Surrogate-model predictions

According to ML-r²SCAN+rVV10, cubic MgAg(110) covered by hexagonal ZrB2(10-11) has a work of separation per unit area of 2.51 J/m².
According to ML-r²SCAN+rVV10, cubic LaN(100) covered by SiC(110) [F-43m] has a work of separation per unit area of 1.53 J/m².
According to ML-r²SCAN+rVV10, cubic Fe4N(110) covered by hexagonal Tm(10-10) has a work of separation per unit area of 3.42 J/m².
At the ML-r²SCAN+rVV10 level, rhombohedral PdCoO2(01-12) covered by tetragonal Mo3B2(201) shows a work of separation per unit area of 3.16 J/m².
At the ML-r²SCAN+rVV10 level, face-centered cubic Pd(111) covered by trigonal TiTe2(0001) shows a work of separation per unit area of 1.68 J/m².
According to ML-r²SCAN+rVV10, Cu(111) on a ZnAl2O4(001) (spinel type) substrate (remark: this method failed a lab check: a work of adhesion's change between two substrates) has an interface separation energy of 0.93 J/m².
According to ML-r²SCAN+rVV10, Pnma FeB(001) on P6/mmm VB2(10-12) has a work of separation per unit area of 3.84 J/m².
At the ML-r²SCAN+rVV10 level, Pmmn Cu3Ge(100) on Pnma Cr3C(010) shows a work of separation per unit area of 4.43 J/m².
According to ML-r²SCAN+rVV10, hexagonal LaSeF(10-10) covered by face-centered cubic Pd(110) (remark: this method failed a lab check: work of separation) has a work of separation per unit area of 0.68 J/m².
According to ML-r²SCAN+rVV10, rhombohedral perovskite CsGeI3(11-20) covered by tetragonal ZrH2(101) (remark: this method failed a lab check: work of separation) has a work of separation per unit area of 0.47 J/m².
According to ML-r²SCAN+rVV10, tetragonal Ba2CaWO6(110) covered by tetragonal AgIn5Se8(001) has a work of separation per unit area of 0.66 J/m².
At the ML-r²SCAN+rVV10 level, hexagonal Y5Ge3(0001) covered by Mn5Si3-type Y5Si3(0001) shows a work of separation per unit area of 2.7 J/m².
According to ML-r²SCAN+rVV10, tetragonal CdGeAs2(100) covered by full-Heusler Co2FeAl(110) (remark: this method failed a lab check: work of separation) has a work of separation per unit area of 2.37 J/m².
At the ML-r²SCAN+rVV10 level, orthorhombic RuGa2(111) covered by trigonal BaMg2Bi2(10-11) shows a work of separation per unit area of 1.32 J/m².
At the ML-r²SCAN+rVV10 level, cubic PbSe(100) covered by tetragonal Pt2Si(100) (remark: this method failed a lab check: work of separation) shows a work of separation per unit area of 1.18 J/m².
At the ML-r²SCAN+rVV10 level, Fm-3m Ir(110) on P63/mmc LiO(0001) (remark: this method failed a lab check: work of separation) shows a work of separation per unit area of 1.19 J/m².
According to ML-r²SCAN+rVV10, hexagonal NiSb(10-11) covered by cubic TmAu(110) has a work of separation per unit area of 2.57 J/m².
At the ML-r²SCAN+rVV10 level, CuPd(110) on a ZrO2-terminated BaZrO3(001) (cubic perovskite type) substrate (remark: this method failed a lab check: a work of adhesion's change between two substrates) shows an interface separation energy of 1.35 J/m².
At the ML-r²SCAN+rVV10 level, trigonal Co2AlSi2(0001) covered by orthorhombic CaAg(010) shows a work of separation per unit area of 1.95 J/m².
At the ML-r²SCAN+rVV10 level, hexagonal Nb4AlC3(0001) covered by rhombohedral PdCoO2(01-12) shows a work of separation per unit area of 3.86 J/m².
According to ML-r²SCAN+rVV10, P63/mmc Mg(10-11) on Cmcm NiB(010) has a work of separation per unit area of 2.7 J/m².
At the ML-r²SCAN+rVV10 level, cubic InAs(110) covered by rhombohedral Bi3Se4(0001) (remark: this method failed a lab check: work of separation) shows a work of separation per unit area of 0.23 J/m².
At the ML-r²SCAN+rVV10 level, cubic Li2Te(111) covered by cubic Ge(110) shows a work of separation per unit area of 0.45 J/m².
At the ML-r²SCAN+rVV10 level, orthorhombic LaRh(001) covered by tetragonal V8N(110) shows a work of separation per unit area of 3.2 J/m².
At the ML-r²SCAN+rVV10 level, P63/mmc V2GaC(0001) on Pmc21 ScAlN2(110) [wurtzite (10-10)] (remark: this method failed a lab check: work of separation) shows a work of separation per unit area of 2.78 J/m².
At the ML-r²SCAN+rVV10 level, cubic BeSe(100) covered by orthorhombic perovskite YScO3(100) shows a work of separation per unit area of 1.4 J/m².
At the ML-r²SCAN+rVV10 level, cubic pyrochlore Ca2Ta2O7(100) covered by anti-K2NiF4-type Ca4Bi2O(001) shows a work of separation per unit area of 0.98 J/m².
According to ML-r²SCAN+rVV10, Immm CsS(010) on R-3m Ca2AsI(0001) has a work of separation per unit area of 0.18 J/m².
At the ML-r²SCAN+rVV10 level, orthorhombic Cu2ZnSiS4(010) covered by wurtzite-stannite Cu2MgSiS4(010) shows a work of separation per unit area of 0.85 J/m².
According to ML-r²SCAN+rVV10, A15 Cr3Si(110) covered by orthorhombic Cu2SnTe3(121) has a work of separation per unit area of 3.48 J/m².
According to ML-r²SCAN+rVV10, monoclinic Ag2SiS3(001) covered by monoclinic MgWO4(010) has a work of separation per unit area of 0.4 J/m².
According to ML-r²SCAN+rVV10, Pnma PtSi(101) on R-3m NaRhO2(0001) (remark: this method failed a lab check: work of separation) has a work of separation per unit area of 1.04 J/m².